crystal, method, remark, electron barrier [eV]
amorphous Al0.5Si0.5O1.07N0.46 on InSb, ML-r²SCAN with hybrid band edges, a learned potential made the glass; this method failed a lab check, 3.82
Ba0.7Ta0.3O1.45 on a Ga2AsP substrate, ML-r²SCAN with hybrid band edges, a learned potential made the glass; this method failed a lab check, 1.30
TixHf1−xO2 (x = 0.9) on a monolayer WSe2 substrate, ML-r²SCAN with hybrid band edges, a learned potential made the glass; this method failed a lab check, -0.29
Ti0.6Sc0.4O1.8 on a monolayer MoS2 substrate, ML-r²SCAN with hybrid band edges, a learned potential made the glass; this method failed a lab check, 1.09
Al0.9Si0.1O1.55 on a GaN substrate, ML-r²SCAN with hybrid band edges, a learned potential made the glass; this method failed a lab check, 2.83
Si0.9Al0.1O1.19N0.51 on a GaN substrate, ML-r²SCAN with hybrid band edges, a learned potential made the glass; this method failed a lab check, 3.38
amorphous Al0.7Sn0.3O1.65 on monolayer WS2, ML-r²SCAN with hybrid band edges, a learned potential made the glass; this method failed a lab check, -0.08
amorphous Al0.5Sc0.5O1.29N0.14 on monolayer MoS2, ML-r²SCAN with hybrid band edges, a learned potential made the glass; this method failed a lab check, 2.53